A fitted model's guesses (not simulated directly).

Compound  Symmetry  Functional  G [GPa]
LaCe3Cu3NiSb8  Cmcm  ML-r²SCAN+rVV10  40
potassium tetrachloroaurate(III)  C2/c  ML-r²SCAN+rVV10  7
Ba4Sr2Mn3O3F15  Cm  ML-r²SCAN+U  32
Sr2Au4Zn3Ge  P-4m2  ML-r²SCAN  17
CaYPtSi3  Imm2  ML-r²SCAN  54
Sn3IrF3  R3m  ML-r²SCAN+rVV10  21
Y8CoPd7Sb8  F-43m  ML-r²SCAN+rVV10  46
Cr3IrZn2  C2/m  ML-r²SCAN  74
NdNiGe3  I4mm  ML-r²SCAN  49
Tc2Ag5Sc  Pbam  ML-r²SCAN  41
Re6GaAs13  R3m  ML-r²SCAN  110
Ba2AgPtO6  I4/m  ML-r²SCAN  35
La9Y6Te5  P4/mmm  ML-r²SCAN  27
CsSr4Te2Pd6Rh  R-3m  ML-r²SCAN+rVV10  19
Y2CoRuGa  Imm2  ML-r²SCAN  35
Sr4MnN2  Cmcm  ML-r²SCAN  21